Estimates, from a fitted model

# ML-estimated lattice part of the thermal conductivity [W m⁻¹ K⁻¹]
AlHf5N2 = 15.1
CrDySb2 = 3.28
LuNi0.86Co0.14Sb = 3.73
AsGa3 (space group P42/mnm) = 2.53
LaInO2 = 2.71
PdCa2Ge2 = 2.55
BaAg2P2 (space group I4/mmm) = 1.66
Bi2Cd2Eu (space group P-3m1) = 1.32